Approximate values from a learned model for known or invented materials.

an ML model of a dielectric-dependent hybrid + SOC predicts that a BiYO₃/Ba₀.₅Pb₀.₅TiO₃ heterostructure, (001) orientation, at the in-plane lattice constant of BaSnO₃ (remark: this method failed a lab check) has a CBO (Ba₀.₅Pb₀.₅TiO₃ relative to BiYO₃) of -1.32 eV.
an ML model of a dielectric-dependent hybrid + SOC gives a La₀.₅Y₀.₅ScO₃/strontium titanate heterostructure, (001) orientation, at the in-plane lattice constant of K₀.₅Ag₀.₅TaO₃ (remark: this method failed a lab check) a CBO (SrTiO₃ relative to La₀.₅Y₀.₅ScO₃) of -2.62 eV.
an ML model of a dielectric-dependent hybrid + SOC predicts that PbTiO3/LaAl0.75Lu0.25O3 on SrTiO3(001) (remark: this method failed a lab check) has a CBO (LaAl₀.₇₅Lu₀.₂₅O₃ relative to PbTiO₃) of 2.79 eV.
an ML model of a dielectric-dependent hybrid + SOC predicts that a potassium tantalate/barium stannate heterostructure, (001) orientation, at the in-plane lattice constant of KNbO₃ (remark: this method failed a lab check) has a CBO (BaSnO₃ relative to KTaO₃) of -0.42 eV.